{"formula": "As4MoNb2O14", "sg": "No. 187", "xc": "ML-r²SCAN", "elastic stiffness constant C44 [GPa]": 17.4}
{"formula": "CaYNi2Ga4", "sg": "Amm2", "xc": "ML-r²SCAN", "elastic stiffness constant C44 [GPa]": 37.3}
{"formula": "AgCsF4", "sg": "No. 140", "xc": "ML-r²SCAN", "elastic stiffness constant C44 [GPa]": 6.5}
{"formula": "Ag2Hf2Ir3Zr3", "sg": "No. 25", "xc": "ML-r²SCAN", "elastic stiffness constant C44 [GPa]": 50.3}